Properties predicted by machine learning for real and hypothetical materials (not first-principles results)

EuAlAs2 (europium aluminum arsenide) in P-4m2 / ML-r²SCAN / mean linear CTE at room temperature 9.7 ppm/°C
Mg2BeO3 (magnesium beryllium oxide) in P-3m1, (10-11) face, from the bulk band edges / ML-HSE / IP 6.18 eV
bilayer Pd2SbTe2 / ML-r2SCAN+rVV10 (remark: this method failed a lab check) / separation energy per unit area 0.591 J m⁻²
FeVO4 (iron vanadium oxide) in P2/c / ML-r2SCAN+U (remark: without LO-TO splitting) / top zone-centre optical mode 817 cm-1
Ag3AuSe2 in I4132 / ML-HSE / estimated E_gap 0.75 eV
Ba6Sr4Sn5Se10O10 in P21 / ML-r2SCAN+rVV10 / effective mass of electrons 0.38 m0
Y-Ni-Zn compound Y4Ni3Zn in Pmm2 / ML-r2SCAN, quasi-harmonic to first order / direction-averaged linear expansion coefficient αL(300 K) computed with the r2SCAN functional 12.2 ppm/°C
Sc2HfBiOs4 in R-3m, (01-12) surface / ML-r²SCAN / surface energy 2.11 J m⁻²
Mn-Ti-Hf compound MnTi2Hf3 in Immm, (010) face / ML-GGA-PBEsol / surface energy 2.05 J m⁻²
LiMg3Nb2AsO11 in Pnma / ML-HSE / estimated E_gap 4.97 eV
TiSe2 homobilayer / ML-r2SCAN+rVV10 (remark: this method failed a lab check) / separation energy per unit area 0.329 J m⁻²
Ga2AlAs3O12 in P6_3/m, (0001) face / ML-r²SCAN / IP 7.44 eV